Estimated by a model fitted to DFT

According to estimated r²SCAN+rVV10, a film of Sb(0001) [R-3m] on HfO₂(100) [P4₂/nmc] (remark: this method failed a lab check: work of separation) has a work of separation W_sep of 0.51 J m⁻².
According to estimated r²SCAN+rVV10, a film of Y₄C₅(010) [Pbam] on ZrSe₃(001) [P2₁/m] (remark: this method failed a lab check: work of separation) has a work of separation W_sep of 1.93 J m⁻².